According to ML-DFT-r2SCAN, orthorhombic Sn3Mo2O12 [Pbcn, no. 60] (remark: without LO-TO splitting) has a highest zone-center phonon of 989 cm-1. At the ML-DFT-r2SCAN level, MgZn [Pm-3m] (remark: without LO-TO splitting) shows a highest zone-center phonon of 221 cm-1. At the ML-r2SCAN+U level, VY2RhO6 [R3] (remark: without LO-TO splitting) shows a highest zone-center phonon of 641 cm-1. At the ML-r2SCAN+rVV10 level, monoclinic Rb2Eu2PdBr8 [C2/m, no. 12] (remark: without LO-TO splitting) shows a highest zone-center phonon of 205 cm-1. According to ML-r2SCAN+rVV10, tetragonal Mg3CdS4 [I-42m, no. 121] (remark: without LO-TO splitting) has a highest zone-center phonon of 355 cm-1. At the ML-DFT-r2SCAN level, orthorhombic BaTa4GaAs3O17 [Pnma, no. 62] (remark: without LO-TO splitting) shows a highest zone-center phonon of 969 cm-1. At the ML-DFT-r2SCAN level, orthorhombic Ac2WO6 [P2_12_12_1, no. 19] (remark: without LO-TO splitting) shows a highest zone-center phonon of 835 cm-1. According to ML-r2SCAN+U, SrNpTiO6 [P-31c] (remark: without LO-TO splitting) has a highest zone-center phonon of 728 cm-1. According to ML-DFT-r2SCAN, cubic Be6DyS8 [Fm-3m, no. 225] (remark: without LO-TO splitting) has a highest zone-center phonon of 559 cm-1. At the ML-r2SCAN+rVV10 level, C5H5ClCuN2O3 [C2/c] (remark: without LO-TO splitting) shows a highest zone-center phonon of 3490 cm-1. According to ML-DFT-r2SCAN, orthorhombic AgCd3 [Pmmn, no. 59] (remark: without LO-TO splitting) has a highest zone-center phonon of 145 cm-1. According to ML-DFT-r2SCAN, CsTlRe2O8 [P4mm] (remark: without LO-TO splitting) has a highest zone-center phonon of 1008 cm-1. At the ML-r2SCAN+rVV10 level, SrTh2Te5 [P21/c] (remark: without LO-TO splitting) shows a highest zone-center phonon of 155 cm-1. According to ML-DFT-r2SCAN, tetragonal In2Hf2O5S2 [I4/mmm, no. 139] (remark: without LO-TO splitting) has a highest zone-center phonon of 859 cm-1. According to ML-DFT-r2SCAN, orthorhombic LiBi3Ge2O8F2 [Pba2, no. 32] (remark: without LO-TO splitting) has a highest zone-center phonon of 844 cm-1. According to ML-r2SCAN+rVV10, tetragonal Ag2MgSiSe4 [I-42m, no. 121] (remark: without LO-TO splitting) has a highest zone-center phonon of 411 cm-1. At the ML-PBEsol+U level, monoclinic In2Fe6PbF18 [P2_1/c, no. 14] (remark: without LO-TO splitting) shows a highest zone-center phonon of 498 cm-1. At the ML-r2SCAN+U level, trigonal gallium vanadate [P-3, no. 147] (remark: without LO-TO splitting) shows a highest zone-center phonon of 1035 cm-1. According to ML-r2SCANh, orthorhombic V2Se5 [Pnnm, no. 58] (remark: without LO-TO splitting) has a highest zone-center phonon of 346 cm-1. According to ML-r2SCAN+rVV10, tetragonal Mg8Te7Se4Cl2 [P4/nmm, no. 129] (remark: without LO-TO splitting) has a highest zone-center phonon of 312 cm-1. According to ML-DFT-r2SCAN, cubic Na4MgHgF8 [F-43m, no. 216] (remark: without LO-TO splitting) has a highest zone-center phonon of 474 cm-1. At the ML-r2SCAN+rVV10 level, rhombohedral SrCaTeO [R3m, no. 160] (remark: without LO-TO splitting) shows a highest zone-center phonon of 382 cm-1. According to ML-DFT-r2SCAN, BaSiTeO6 [P-1] (remark: without LO-TO splitting) has a highest zone-center phonon of 853 cm-1. At the ML-r2SCAN+rVV10 level, orthorhombic Li2GeTe2S [Cmc2_1, no. 36] (remark: without LO-TO splitting) shows a highest zone-center phonon of 392 cm-1. At the ML-DFT-r2SCAN level, RbBa2GaSe4 [P1] (remark: without LO-TO splitting) shows a highest zone-center phonon of 245 cm-1. At the ML-r2SCAN+rVV10 level, triclinic Sr9CaBi6BAu [P-1, no. 2] (remark: without LO-TO splitting) shows a highest zone-center phonon of 449 cm-1. According to ML-r2SCAN+U+rVV10, hexagonal Rb3Mo2Br9 [P6_3/mmc, no. 194] (remark: without LO-TO splitting) has a highest zone-center phonon of 250 cm-1. According to ML-DFT-r2SCAN, LaHfSbO6 [Cc] (remark: without LO-TO splitting) has a highest zone-center phonon of 720 cm-1. According to ML-DFT-r2SCAN, trigonal Fr3AmSb2O6 [P-3m1, no. 164] (remark: without LO-TO splitting) has a highest zone-center phonon of 704 cm-1. At the ML-DFT-r2SCAN level, monoclinic BaCa2Ge3O9 [C2/m, no. 12] (remark: without LO-TO splitting) shows a highest zone-center phonon of 879 cm-1. At the ML-DFT-r2SCAN level, cubic B6Ga2O [Fm-3m, no. 225] (remark: without LO-TO splitting) shows a highest zone-center phonon of 1125 cm-1. According to ML-r2SCAN+rVV10, Li2Mo2O7 [P-1] (remark: without LO-TO splitting) has a highest zone-center phonon of 967 cm-1.